Surrogate-model predictions

formula  theory  remark  work of separation (WoS) [J/m^2]
P63/mmc MnSb(10-10) on Pm-3m YAg(100)  ML-predicted r²SCAN+rVV10  -  2.34
Fm-3m Ac(111) on P-31m InSiTe3(0001)  ML-predicted r²SCAN+rVV10  this method failed a lab check: work of separation  1.6